Estimates from a network trained on simulations for possibly hypothetical materials

crystal; space group; case; functional; remark; result
amorphous Ca0.6Lu0.4O1.2 on monolayer MoS2; -; -; ML-r2SCAN with hybrid band edges; "a learned potential made the glass; this method failed a lab check"; electron barrier height 3.28 eV
bilayer InSiSe3; -; -; ML-r2SCAN+rVV10; this method failed a lab check; work of separation 0.251 J m⁻²
B-type pentoxide-structured Nb2O5(110) with a Ni(111) overlayer; -; -; ML-r2SCAN+rVV10 with HSE06 band edges; -; n-type SBH 1.09 eV
Ca3Al3TaSi2O14; P321; Ca migration by the vacancy mechanism, charge: 2, path: the easiest; ML-r2SCAN on a learned potential's paths; -; activation energy for migration 1.88 eV
Sr3YBi3; R3c; temperature: 300; ML-r2SCAN; -; direction-averaged phonon thermal conductivity of the isotopically pure crystal at 300 K from the Boltzmann transport equation with r2SCAN 0.94 W/(m·K)
O3 Si1 Tl1; P-31m; N incorporated on the O sublattice (NO); ML-HSE06; further charges may be stable; (0/-) charge transition level above the VBM 1.44 eV
Sc3NiZn2 intermetallic; Pmmn; (010) facet; ML-r2SCAN+rVV10; -; γ_surf 1.57 J m⁻²
non-crystalline Sb61Se25As14; -; -; ML-r2SCAN with HSE06's shift; "a learned potential made the glass; this method failed a lab check"; predicted optical band gap (Tauc) 0.32 eV
MgRh5Hf6 intermetallic; Immm; (100) facet; ML-r2SCAN; -; γ_surf 1.70 J m⁻²
non-crystalline Y2O3-HfO2-Al2O3 (molar ratio 28.4:50.7:20.9); -; -; ML-r2SCAN+rVV10; a learned potential made the glass; formation energy per atom (E_form) -3.66 eV atom⁻¹
Bi1 Pu1 S5 Se3 Tl2 Zn4; P-1; As incorporated on the S sublattice (AsS); ML-HSE06; further charges may be stable; (+/0) charge transition level above the VBM 0.21 eV
a-Zr47Ba28Ga25; -; -; ML-r2SCAN+rVV10; a learned potential made the glass; density 5.24 g/cm³